Neural-network predictions for real and hypothetical materials (not calculations)

When Y4GaSe3 in I4/mmm, #139 is calculated with ML-r²SCAN, the 700–1350 nm absorption cross section per volume of a sphere in water in the small-particle limit is 9.6 μm²/μm³.